Surrogate-model predictions

Within ML-HSE06, the 1NN complex of the Si monovacancy with a single Sb atom replacing Si in 4H-SiC [P63mc] (remark: shallow levels aren't counted) is found to have a ε(-2/-3) above the valence band maximum of 2.76 eV.
Within surrogate HSE06, the P_Si substitutional defect next to the Sn_Si substitutional defect in hafnon (HfSiO4) is found to have a charge-conserving binding energy for P_Si(-3) + Sn_Si(-2) → P_Si–Sn_Si(-5) of -0.93 eV.